According to ML-HSE, Mg3CdS4 [R-3m] has an electronic part of the relative permittivity (εel) of 5.42.